Q: What does ML-HSE06+SOC give for the GaSb–AlAs₁₋ₓSbₓ (x = 0.625) heterointerface (substrate: InP(001)) (remark: this method failed a lab check)?
A: The valence-band offset (first layer minus the second layer) is 0.79 eV.

Task: estimate the ML-HSE06+SOC result for the InₓGa₁₋ₓP (x = 0.125)–AlP heterointerface (substrate: GaP(001)) (remark: this method failed a lab check).
Answer: valence-band offset (first layer minus the second layer) 0.66 eV

Q: What does ML-HSE06+SOC give for the In₀.₁₂₅Al₀.₈₇₅As₀.₀₆₂₅P₀.₁₂₅Sb₀.₈₁₂₅–In₀.₂₅Al₀.₄₃₇₅Ga₀.₃₁₂₅Sb heterointerface (substrate: GaSb(001)) (remark: this method failed a lab check)?
A: The valence-band offset (first layer minus the second layer) is -0.38 eV.

Task: estimate the ML-HSE06+SOC result for GaAs0.5625Sb0.4375/In0.1875Ga0.8125As on Al0.75Ga0.25As(110) (remark: this method failed a lab check).
Answer: valence-band offset (first layer minus the second layer) 0.50 eV